Machine-learning estimates for known or invented materials (not calculations).

With ML-r²SCAN+rVV10 with HSE06 band edges, we obtain for Ge_Ga in copper gallium telluride (CuGaTe2) (I-42d, No. 122) (at the defect's most favorable μ limit) (remark: further charges may be stable) a formation energy with Fermi level at valence band top (charge 0) of 0.91 eV.

Calculations on Mg_Ga in RuGa2 (Fddd, No. 70) (at the defect's most favorable μ limit) with ML-r²SCAN with HSE06 band edges (remark: further charges may be stable) yield a formation energy with Fermi level at valence band top (charge 0) of 0.22 eV.

Calculations on C_Se in RbZnInSe3 (Cm, No. 8) (at the defect's most favorable μ limit) with ML-r²SCAN+rVV10 with HSE06 band edges (remark: further charges may be stable) yield a formation energy with Fermi level at valence band top (charge 0) of 4.25 eV.

Calculations on As on Se's site in Sc2TeSe2 (Immm) (in the growth that favours it most) with ML-r²SCAN+rVV10 with HSE06 band edges (remark: further charges may be stable) yield a formation energy with Fermi level at valence band top (charge 0) of 1.31 eV.

Calculations on Te_Li in LiCuCO3 (P2_1/c, No. 14) (at the defect's most favorable μ limit) with ML-r²SCAN with HSE06 band edges (remark: further charges may be stable) yield a formation energy with Fermi level at valence band top (charge 0) of 3.29 eV.

With ML-r²SCAN with HSE06 band edges, we obtain for O_F in SrTaF7 (P2_1/m, No. 11) (at the defect's most favorable μ limit) (remark: further charges may be stable) a formation energy with Fermi level at valence band top (charge 0) of 1.93 eV.

Calculations on Sc_Cd in cadmium sulphide (CdS) (P6_3mc, No. 186) (at the defect's most favorable μ limit) with ML-r²SCAN+rVV10 with HSE06 band edges (remark: further charges may be stable) yield a formation energy with Fermi level at valence band top (charge 0) of 1.12 eV.

With ML-r²SCAN+rVV10 with HSE06 band edges, we obtain for O_Te in BiSiTe3 (R-3, No. 148) (at the defect's most favorable μ limit) (remark: further charges may be stable) a formation energy with Fermi level at valence band top (charge 0) of 2.32 eV.